Estimates, from a fitted model

# ML-estimated atomic volume [Å³ per atom]; ML-estimated Debye temperature [K]; ML-estimated thermal conductivity λ [W m⁻¹ K⁻¹]
ordered Rb0.5Na0.5VO3: 15.88 308 1.69
Mn2Mo3H8C6N6O10: 12.43 332 2.85
barium lutetium cobalt oxide BaLu2CoO5 (Pnma): 13.44 353 1.94
silver gallium aluminum selenide AgGaAl4Se8: 24.4 246 1.14
cesium cobalt arsenide CsCoAs: 29.8 162 2.51
K36CoB12C4N2O32: 17.93 307 1.36
NdHSeO5: 12.60 354 1.67
ordered Zn0.25Cd0.75Te: 31.9 173 2.62
CdAlSiO4(OH): 10.06 547 3.47
ordered Rb0.5Li1.5ZrSi6O15: 13.52 570 2.27
Sn2MnIF5: 20.0 177 0.81
MgNiAs2O7: 11.44 494 4.08
zirconium silicide ZrSi3: 16.29 592 29.4
cadmium nickel fluoride CdNiF4: 12.12 361 2.84
lanthanum molybdenum chloride LaMo6Cl13: 24.7 197 1.10
Li3Ir: 13.81 277 52
Cl4InSe2: 28.8 144 0.80
ZnAg2SnTe4: 31.1 172 1.17
RbNaCu3S3O13 (C2/c): 12.83 369 1.92
YNaS2O6: 13.78 360 2.03
NiTe4Au: 24.8 191 2.21
Cs8RbSb4Cl21: 34.2 144 0.341
cesium iron fluoride Cs3FeF7: 20.3 183 0.86
rubidium magnesium nitride RbMg2N15: 14.54 329 2.58
titanium copper antimonide TiCuSb: 17.46 299 6.7
Li5VP2O8H2: 10.22 512 2.11
Ta4S9I8 (Pna21): 29.4 148 1.47
rubidium titanium oxide RbTi3O3: 13.66 450 2.76
BH6IC10: 12.47 229 2.88
Cd3.8Hg0.2GeS6Co0.005: 23.5 221 1.34
Ba2CuS2F2: 20.7 282 1.70
Hf3CoH7NO7: 9.11 407 1.94